Surrogate-model predictions

TaN(11-20) [P-6m2] grown on cubic GeTe(110)
functional: ML-estimated r2SCAN+rVV10
remark: this method failed a lab check: work of separation
work of separation per unit area: 1.86 J/m^2

Zr(10-10) grown on cubic TaN(100)
functional: ML-estimated r2SCAN+rVV10
work of separation per unit area: 3.88 J/m^2

AuSn(10-10) grown on Sn2S3(001)
functional: ML-estimated r2SCAN+rVV10
remark: this method failed a lab check: work of separation
work of separation per unit area: 0.38 J/m^2

Be(0001)–fluorite-structured BaF2(111) interface
functional: ML-estimated r2SCAN+rVV10
remark: this method failed a lab check: a work of adhesion's change between two substrates
interface separation energy: 0.56 J/m^2

WN(10-12) grown on TiAlN2(001) [rock salt (100)]
functional: ML-estimated r2SCAN+rVV10
work of separation per unit area: 4.35 J/m^2

VH2(111) grown on RbAgO(101)
functional: ML-estimated r2SCAN+rVV10
remark: this method failed a lab check: work of separation
work of separation per unit area: 0.31 J/m^2

Fm-3m ThGe(100) on P4/nmm AgLaOS(102)
functional: ML-estimated r2SCAN+rVV10
remark: this method failed a lab check: work of separation
work of separation per unit area: 1.23 J/m^2

P63/mcm Ti5Si3(10-10) on Fm-3m Pb(111)
functional: ML-estimated r2SCAN+rVV10
work of separation per unit area: 2.32 J/m^2

Pd4S(100) grown on Sr2NI(10-14)
functional: ML-estimated r2SCAN+rVV10
remark: this method failed a lab check: work of separation
work of separation per unit area: 1.55 J/m^2

C2/m Pt3Si(10-1) on C2/c Ba2ZnO3(001)
functional: ML-estimated r2SCAN+rVV10
remark: this method failed a lab check: work of separation
work of separation per unit area: 1.93 J/m^2

SbI3(0001) grown on LiI(111)
functional: ML-estimated r2SCAN+rVV10
work of separation per unit area: 0.28 J/m^2

Ni3Se2(10-11) grown on Nb5Te4(110)
functional: ML-estimated r2SCAN+rVV10
work of separation per unit area: 0.69 J/m^2